Estimates for ideal, clean interfaces

Formula	Method	Remark	Work of separation W_sep [J/m²]
Na2O (111) on CeO2 (111)	surrogate r2SCAN+rVV10	-	0.92
Rb3AuO (110) on GaP (110)	surrogate r2SCAN+rVV10	-	0.46
Fe (110) on MoP (10-11)	surrogate r2SCAN+rVV10	-	4.14
Sn (101) on Mo (100)	surrogate r2SCAN+rVV10	-	3.92
Ir (111) on Lu (10-10)	surrogate r2SCAN+rVV10	-	5.07
Ibam SiS2(010) on I-42d ZnCN2(100)	surrogate r2SCAN+rVV10	-	0.24
MgBr2 (0001) on MoO3 (100)	surrogate r2SCAN+rVV10	-	0.17
Pd7Se4 (010) on TiGa3 (112)	surrogate r2SCAN+rVV10	-	2.65
HoHg (100) on SiTe2 (0001)	surrogate r2SCAN+rVV10	-	2.64
TaSi2 (10-11) on AlB2-type YSi2 (11-20)	surrogate r2SCAN+rVV10	-	2.17
HfN (100) on ScAlN2 (010) [wurtzite (10-10)]	surrogate r2SCAN+rVV10	this method failed a lab check: work of separation	1.95
TiH2 (101) on CuAl2 (211)	surrogate r2SCAN+rVV10	-	1.93
fcc Co (100) on NdS (100)	surrogate r2SCAN+rVV10	-	2.01
NbSi2 (0001) on YH2 (111)	surrogate r2SCAN+rVV10	-	2.34
Ta (110) on Ti8Se3 (20-1)	surrogate r2SCAN+rVV10	-	4.19
Sr(001) on SrMoO4(001) (scheelite structure)	surrogate r2SCAN+rVV10	this method failed a lab check: a work of adhesion's change between two substrates	0.81
Ni (111) on Au (100)	surrogate r2SCAN+rVV10	-	3.26
R-3m Sr2NI(10-14) on P3121 Te(10-10)	surrogate r2SCAN+rVV10	-	0.59
C2/m Hf2Te(100) on P63/mmc C(0001)	surrogate r2SCAN+rVV10	-	0.57
P6/mmm AlB2(0001) on F-43m SiC(111)A	surrogate r2SCAN+rVV10	this method failed a lab check: work of separation	4.46
Ni3Si (110) on BaBr2 (001)	surrogate r2SCAN+rVV10	this method failed a lab check: work of separation	0.95
TaP (001) on SrAgP (10-10)	surrogate r2SCAN+rVV10	this method failed a lab check: work of separation	2.27
TiGe2 (010) on cubic La (111)	surrogate r2SCAN+rVV10	-	2.45
Al (001)/scheelite-type LiYF4 (101)	surrogate r2SCAN+rVV10	this method failed a lab check: a work of adhesion's change between two substrates	0.38